Estimates, from a fitted model

This thesis concerns Y3CrBO9 (P63), which has an ML-estimated lattice parameter a of 8.43 Å.

This thesis concerns BeCeAsO (P4/nmm), which has an ML-estimated lattice parameter a of 3.955 Å.

This thesis concerns BiPtS (P213), which has an ML-estimated lattice parameter a of 6.285 Å.

This thesis concerns Fe2YP3Se12 (P63/m), which has an ML-estimated lattice parameter a of 11.47 Å.